Surrogate-model predictions

ML-predicted r2SCAN+rVV10 gives MoP(101̄0) covered by Pd₃S(001) a work of separation of 2.47 J/m².
ML-predicted r2SCAN+rVV10 gives BaCu₂S₂(101) covered by hexagonal CdS(101̄0) a work of separation of 1.07 J/m².
ML-predicted r2SCAN+rVV10 gives AgMg(110) on CdF2(111) (fluorite structure) (remark: this method failed a lab check: a work of adhesion's change between two substrates) a work of separation of 1.51 J/m².
ML-predicted r2SCAN+rVV10 gives YB₂(101̄1) covered by ZrB₁₂(100) a work of separation of 3.41 J/m².